A fitted model's guesses for possibly hypothetical materials.

We ran ML-r2SCAN+rVV10 on amorphous Mg0.95Hf0.05O1.05 (remark: a learned potential made the glass) and found that its Young modulus is 128 GPa.
We ran ML-r²SCAN on Fe13Zn13NbTi(011) surface (space group Fddd, No. 70) and found that its WF is 4.31 eV.
We ran ML-r2SCAN+rVV10 on hexagonal MoN(11-20)/hexagonal LiO(10-12) (remark: this method failed a lab check) and found that its work of separation W_sep is 4.67 J/m^2.
When ordered K1.5Na0.5ThO3 (space group C2/c, No. 15) is calculated with ML-HSE, the predicted electronic band gap is 5.20 eV.
When amorphous HfSiO4 covered by largely disordered LuZr is calculated with ML-r²SCAN (remark: a learned potential made the glass), the rigid work of separation is 3.75 J/m^2.
When Pd3W(201) surface (space group P42/mmc, No. 131) is calculated with ML-r²SCAN, the r2SCAN-calculated adsorption energy E_ads for CO is -1.95 eV.
When MnZnLa2O6 (space group R-3, No. 148) is calculated with ML-HSE, the predicted electronic band gap is 3.50 eV.
We ran ML-r²SCAN on the Ru impurity in Al at T = 450 K and found that its grain boundary segregation free energy is -0.48 eV.